A fitted model's guesses for known or invented materials (not first-principles results):

According to ML-r2SCAN+rVV10, bilayer Ti5P2Te4 (remark: this method failed a lab check) has a work of separation of 0.379 J/m2.
At the ML-r2SCAN+rVV10 level, bilayer HfGeS4 (remark: this method failed a lab check) shows a work of separation of 0.278 J/m2.
At the ML-r2SCAN+rVV10 level, bilayer Zr5P2Te4 (remark: this method failed a lab check) shows a work of separation of 0.381 J/m2.
At the ML-r2SCAN+rVV10 level, bilayer TaNiTe3 (remark: this method failed a lab check) shows a work of separation of 0.351 J/m2.
At the ML-r2SCAN+rVV10 level, bilayer CrAgBi2Se6 (remark: this method failed a lab check) shows a work of separation of 0.397 J/m2.
According to ML-r2SCAN+rVV10, bilayer Sb2SeS2 (remark: this method failed a lab check) has a work of separation of 0.287 J/m2.
At the ML-r2SCAN+rVV10 level, bilayer Sb2S3 (remark: this method failed a lab check) shows a work of separation of 0.291 J/m2.
At the ML-r2SCAN+rVV10 level, bilayer TiAgP2S6 (remark: this method failed a lab check) shows a work of separation of 0.254 J/m2.
According to ML-r2SCAN+rVV10, bilayer ZrCuGe2S6 (remark: this method failed a lab check) has a work of separation of 0.285 J/m2.
At the ML-r2SCAN+rVV10 level, bilayer Nb3I8 (remark: this method failed a lab check) shows a work of separation of 0.246 J/m2.
At the ML-r2SCAN+rVV10 level, bilayer NaTaBr6 (remark: this method failed a lab check) shows a work of separation of 0.223 J/m2.
At the ML-r2SCAN+rVV10 level, bilayer GaTe3 (remark: this method failed a lab check) shows a work of separation of 0.316 J/m2.
According to ML-r2SCAN+rVV10, bilayer Pt3Sn2S2 (remark: this method failed a lab check) has a work of separation of 0.515 J/m2.
According to ML-r2SCAN+rVV10, bilayer MoBr2O8 (remark: this method failed a lab check) has a work of separation of 0.411 J/m2.
At the ML-r2SCAN+rVV10 level, bilayer GeF4 (remark: this method failed a lab check) shows a work of separation of 0.318 J/m2.
At the ML-r2SCAN+rVV10 level, bilayer SSe (remark: this method failed a lab check) shows a work of separation of 0.275 J/m2.
According to ML-r2SCAN+rVV10, bilayer InSeI (remark: this method failed a lab check) has a work of separation of 0.205 J/m2.
At the ML-r2SCAN+rVV10 level, bilayer Ca3Cu2O4Br2 (remark: this method failed a lab check) shows a work of separation of 0.301 J/m2.
At the ML-r2SCAN+rVV10 level, bilayer Nb2Te6I (remark: this method failed a lab check) shows a work of separation of 0.309 J/m2.
At the ML-r2SCAN+rVV10 level, bilayer La2GeBr2 (remark: this method failed a lab check) shows a work of separation of 0.204 J/m2.
At the ML-r2SCAN+rVV10 level, bilayer TaNi2Te2 (remark: this method failed a lab check) shows a work of separation of 0.371 J/m2.
At the ML-r2SCAN+rVV10 level, bilayer VMn2S3 (remark: this method failed a lab check) shows a work of separation of 0.365 J/m2.
At the ML-r2SCAN+rVV10 level, bilayer InTe2 (remark: this method failed a lab check) shows a work of separation of 0.337 J/m2.
At the ML-r2SCAN+rVV10 level, bilayer TaTe4Br (remark: this method failed a lab check) shows a work of separation of 0.300 J/m2.
At the ML-r2SCAN+rVV10 level, bilayer B2S2O9 (remark: this method failed a lab check) shows a work of separation of 0.239 J/m2.
At the ML-r2SCAN+rVV10 level, bilayer CrAgP2S6 (remark: this method failed a lab check) shows a work of separation of 0.252 J/m2.
According to ML-r2SCAN+rVV10, bilayer WSe2 (remark: this method failed a lab check) has a work of separation of 0.350 J/m2.
According to ML-r2SCAN+rVV10, bilayer Pb2S2Te5 (remark: this method failed a lab check) has a work of separation of 0.339 J/m2.
According to ML-r2SCAN+rVV10, bilayer CoSiTe (remark: this method failed a lab check) has a work of separation of 0.455 J/m2.
According to ML-r2SCAN+rVV10, bilayer CuBr2Cl (remark: this method failed a lab check) has a work of separation of 0.240 J/m2.
According to ML-r2SCAN+rVV10, bilayer CdIn2Te4 (remark: this method failed a lab check) has a work of separation of 0.267 J/m2.